# Surrogate-model predictions (not calculations)

We ran ML-r2SCAN meta-GGA on AlEr₄Ho₄MgRh₆ [I4̄m2, tetragonal] and found that its reflectivity at 550 nm is 47.5 %. When Mg3Sc3ZnPd5 [Cm] is calculated with ML-r2SCAN meta-GGA, the reflectivity at 550 nm is 50.3 %. We ran ML-r2SCAN meta-GGA on titanium zinc nitride (Ti₄ZnN₂) [P6₃/mmc, hexagonal] and found that its reflectivity at 550 nm is 50.4 %. We ran ML-r2SCAN meta-GGA on nickel cobalt selenide (NiCo₂Se₄) [C2/m, monoclinic] and found that its reflectivity at 550 nm is 50.0 %. We ran ML-r2SCAN meta-GGA on Au₁₄Bi₂Cr₂Cu₃Sn [Cmce, orthorhombic] and found that its reflectivity at 550 nm is 63.8 %. When Nb3Zn3Cu2Au4 [P31m] is calculated with ML-r2SCAN meta-GGA, the reflectivity at 550 nm is 54.7 %. When niobium rhodium boride (NbRhB₃) [Cmcm, orthorhombic] is calculated with ML-r2SCAN meta-GGA, the reflectivity at 550 nm is 54.8 %. When GaLa₃Pt₂ScTi₄ [Cmcm, orthorhombic] is calculated with ML-r2SCAN meta-GGA, the reflectivity at 550 nm is 56.8 %. We ran ML-r2SCAN meta-GGA on Ni2CaPt [P4/mmm] and found that its reflectivity at 550 nm is 58.9 %. When calcium platinum silicide (CaPt₂Si₂) [P4/nmm, tetragonal] is calculated with ML-r2SCAN meta-GGA, the reflectivity at 550 nm is 59.8 %. We ran ML-r2SCAN meta-GGA on nickel indium phosphide (Ni₃InP₈) [Imma, orthorhombic] and found that its reflectivity at 550 nm is 48.5 %. We ran ML-r2SCAN+rVV10 on scandium zinc indium phosphide (Sc₂ZnIn₃P₅) [R3̄m, rhombohedral] and found that its reflectivity at 550 nm is 40.2 %. When Au₂InLa₂MgP [Pmmn, orthorhombic] is calculated with ML-r2SCAN meta-GGA, the reflectivity at 550 nm is 47.6 %. When Ca10Hf5Ir16Pd24 [Amm2] is calculated with ML-r2SCAN meta-GGA, the reflectivity at 550 nm is 57.0 %. When the Ta-Mo-Ir compound Ta₆Mo₃Ir [P2₁/m, monoclinic] is calculated with ML-r2SCAN meta-GGA, the reflectivity at 550 nm is 57.4 %. We ran ML-r2SCAN meta-GGA on praseodymium copper silicide (PrCuSi) [P6₃/mmc, hexagonal] and found that its reflectivity at 550 nm is 35.5 %. When the Sr-Rh-Hf compound SrRh₃Hf₂ [P4/mmm, tetragonal] is calculated with ML-r2SCAN meta-GGA, the reflectivity at 550 nm is 41.3 %. When Al₁₄Mg₂NiPtY₂ [P4mm, tetragonal] is calculated with ML-r2SCAN meta-GGA, the reflectivity at 550 nm is 64.1 %. When the Ca-Ti-Pt compound CaTiPt₂ [P4/mmm, tetragonal] is calculated with ML-r2SCAN meta-GGA, the reflectivity at 550 nm is 52.5 %. We ran ML-r2SCAN meta-GGA on the Ta-W compound Ta₉W [R3̄m, rhombohedral] and found that its reflectivity at 550 nm is 42.1 %. We ran ML-r2SCAN meta-GGA on palladium silver selenide (Pd₆Ag₅Se) [Immm, orthorhombic] and found that its reflectivity at 550 nm is 56.3 %. We ran ML-r2SCAN meta-GGA on calcium nickel platinum silicide (CaNi₃PtSi) [P6/mmm, hexagonal] and found that its reflectivity at 550 nm is 59.1 %. When the Sc-Rh-Al compound Sc₄RhAl₁₂ [Im3̄m, cubic] is calculated with ML-r2SCAN meta-GGA, the reflectivity at 550 nm is 56.2 %. When La2ScNi3Ge4 [P-4m2] is calculated with ML-r2SCAN meta-GGA, the reflectivity at 550 nm is 46.3 %. We ran ML-r2SCAN meta-GGA on Cu₂GaInLuTm [I4/mmm, tetragonal] and found that its reflectivity at 550 nm is 55.0 %. We ran ML-r2SCAN meta-GGA on scandium palladium antimonide (ScPd₅Sb₃) [Cmcm, orthorhombic] and found that its reflectivity at 550 nm is 54.2 %. We ran ML-r2SCAN meta-GGA on zirconium rhodium germanide (Zr₃Rh₂Ge₃) [Cmcm, orthorhombic] and found that its reflectivity at 550 nm is 48.5 %. When As₃Mg₂Sb₃Ti₅Zr₅ [P6₃/mcm, hexagonal] is calculated with ML-r2SCAN meta-GGA, the reflectivity at 550 nm is 49.2 %. When the Nb-Mo-Pd-Pt compound NbMoPdPt [Pmmm, orthorhombic] is calculated with ML-r2SCAN meta-GGA, the reflectivity at 550 nm is 62.1 %. We ran ML-r2SCAN meta-GGA on BaBeS₂Te₂Zr₁₂ [C2/m, monoclinic] and found that its reflectivity at 550 nm is 50.6 %. We ran ML-r2SCAN meta-GGA on AuTeZr [P4/mmm, tetragonal] and found that its reflectivity at 550 nm is 41.9 %. When palladium lithium germanide (Pd₇LiGe₂) [I4/mmm, tetragonal] is calculated with ML-r2SCAN meta-GGA, the reflectivity at 550 nm is 58.2 %.